Within ML-r2SCAN+rVV10 with HSE06 band edges, a S-on-Pa antisite defect (S_Pa) in PaLi₄S₄ (C2/m) (at the chemical potential limit most favorable to the defect) (remark: further charges may be stable) is found to have a formation energy with the Fermi level at midgap of 2.2 eV.

Interstitial Zn (Znᵢ) in ordered Ga₀.₇₅Al₀.₂₅N (Cm) (at the chemical potential limit most favorable to the defect) was studied in ML-r2SCAN with HSE06 band edges (remark: further charges may be stable), where its formation energy with the Fermi level at midgap equals 4.7 eV.

Bi on Mg's site in MgBi2O4 (C2/m) (in the growth that favours it most) was studied in ML-r2SCAN+rVV10 with HSE06 band edges (remark: further charges may be stable), where its formation energy with the Fermi level at midgap equals 0.2 eV.

Interstitial P (Pᵢ) in Si₂CN₄ (Aea2) was studied in an ML model of the study of a defect (r2SCAN, against HSE06's band edges, with one trapped carrier's self-interaction removed) (remark: further charges may be stable), where its defect formation energy at mid-gap under the most favorable growth conditions equals 5.8 eV.

Interstitial H (Hᵢ) in GaMg₂AgTe₄ (I-42m) was studied in an ML model of the study of a defect (r2SCAN+rVV10, against HSE06's band edges, with one trapped carrier's self-interaction removed) (remark: further charges may be stable), where its defect formation energy at mid-gap under the most favorable growth conditions equals 1.9 eV.

Interstitial Se (Seᵢ) in Na₃PoF (Pm-3m) was studied in an ML model of the study of a defect (r2SCAN+rVV10, against HSE06's band edges, with one trapped carrier's self-interaction removed) (remark: further charges may be stable), where its defect formation energy at mid-gap under the most favorable growth conditions equals 2.4 eV.

Within an ML model of the study of a defect (r2SCAN, against HSE06's band edges), interstitial H in BaLaCuTe3 (Cmcm) (remark: further charges may be stable) is found to have a defect formation energy at mid-gap under the most favorable growth conditions of 1.8 eV.

Within ML-r2SCAN with HSE06 band edges, a Sr atom occupying an In lattice site (Sr_In) in GaInCu₂O₄ (P-3m1) (at the chemical potential limit most favorable to the defect) (remark: further charges may be stable) is found to have a formation energy with the Fermi level at midgap of 1.7 eV.

F on O's site in Li2Ti4O7(OH) (Pc) (in the growth that favours it most) was studied in ML-r2SCAN with HSE06 band edges (remark: further charges may be stable), where its formation energy with the Fermi level at midgap equals 0.8 eV.

A S monovacancy (V_S) in Ga₂Ag₂SeS₃ (C2) (at the chemical potential limit most favorable to the defect) was studied in ML-r2SCAN with HSE06 band edges (remark: further charges may be stable), where its formation energy with the Fermi level at midgap equals 1.5 eV.

Within ML-r2SCAN with HSE06 band edges, a Ti-on-Be antisite defect (Ti_Be) in beryllium titanate (I4/m) (at the chemical potential limit most favorable to the defect) (remark: further charges may be stable) is found to have a formation energy with the Fermi level at midgap of -1.9 eV.

Within ML-r2SCAN+rVV10 with HSE06 band edges, a Bi-on-S antisite defect (Bi_S) in Bi₃LaS₆ (P2₁/m) (at the chemical potential limit most favorable to the defect) (remark: further charges may be stable) is found to have a formation energy with the Fermi level at midgap of 1.1 eV.